Neural-network predictions for materials that may not exist (not first-principles results)

[ML-r²SCAN] RaGe4O9 [P321, No. 150], neutral Ra vacancy defect, Ra-rich limit: ΔM_tot = 1.84 μ_B
[ML-r²SCAN] Sc2FeSnC [P4/mmm, No. 123], neutral Sc vacancy defect, Sc-rich limit: ΔM_tot = 0.11 μ_B
[ML-r²SCAN] Ta4Co2C [Fd-3m], neutral C vacancy, C-rich: ΔM_tot = -0.06 μ_B
[ML-r²SCAN] Ba3Si2Ga6O16 [P-1], neutral Ba vacancy, Ba-rich: ΔM_tot = 1.92 μ_B
[ML-r2SCAN+U+rVV10] CaCeAlO4 [I4mm, No. 107], neutral Ca vacancy defect, Ca-rich limit: ΔM_tot = 0.06 μ_B
[ML-r²SCAN] Mg3(AsO4)2 [P21/c, No. 14], neutral Mg vacancy defect, Mg-rich limit: ΔM_tot = 1.58 μ_B
[ML-r²SCAN] Cu3MoO6 [Pa-3], neutral Mo vacancy, Mo-rich: ΔM_tot = 1.16 μ_B
[ML-r2SCAN+rVV10] Al2AsTe2 [C2/m, No. 12], neutral Te vacancy defect, Te-rich limit: ΔM_tot = 0.00 μ_B
[ML-r2SCAN+rVV10] Y2MgS4 [Fd-3m, No. 227], neutral Mg vacancy defect, Mg-rich limit: ΔM_tot = 0.07 μ_B
[ML-r²SCAN] La2Cu5Sb5 [P-1], neutral Sb vacancy, Sb-rich: ΔM_tot = 0.00 μ_B
[ML-r²SCAN] MgCdSnO4 [Imma, No. 74], neutral O vacancy defect, O-rich limit: ΔM_tot = 0.00 μ_B
[ML-r2SCAN+rVV10] LiBaBiS3 [Pnma, No. 62], neutral Bi vacancy defect, Bi-rich limit: ΔM_tot = 1.01 μ_B
[ML-r²SCAN] Y2HfO5 [C2/c], neutral Hf vacancy, Hf-rich: ΔM_tot = 0.63 μ_B
[ML-r²SCAN] SrNi2Ge2 [I4/mmm, No. 139], neutral Sr vacancy defect, Sr-rich limit: ΔM_tot = 0.00 μ_B
[ML-r²SCAN] Ni2Mo3Si [Fd-3m], neutral Si vacancy, Si-rich: ΔM_tot = 0.00 μ_B
[ML-r²SCAN] Ag2InGaSe4 [I-4], neutral Se vacancy, Se-rich: ΔM_tot = 0.00 μ_B
[ML-r2SCAN+rVV10] EuSnGa [P4/nmm], neutral Eu vacancy, Eu-rich: ΔM_tot = -4.12 μ_B
[ML-r²SCAN] Co5SN4 [Immm], neutral Co vacancy, Co-rich: ΔM_tot = 0.79 μ_B
[ML-r²SCAN] Sc2Ge2O7 [C2/m, No. 12], neutral O vacancy defect, O-rich limit: ΔM_tot = 0.01 μ_B
[ML-r²SCAN] Be2GeO4 [P21/c, No. 14], neutral Ge vacancy defect, Ge-rich limit: ΔM_tot = -0.02 μ_B
[ML-r²SCAN] BaDyO3 [R-3, No. 148], neutral O vacancy defect, O-rich limit (remark: 4f moments left out): ΔM_tot = -0.34 μ_B
[ML-r²SCAN] Hf12U21Nb3C2N26 [P-6m2], neutral U vacancy, U-rich: ΔM_tot = 1.33 μ_B
[ML-r²SCAN] Ti4Si3N [R-3m, No. 166], neutral Ti vacancy defect, Ti-rich limit: ΔM_tot = 0.00 μ_B
[ML-r²SCAN] Bi2S [I4/mmm, No. 139], neutral Bi vacancy defect, Bi-rich limit: ΔM_tot = 0.00 μ_B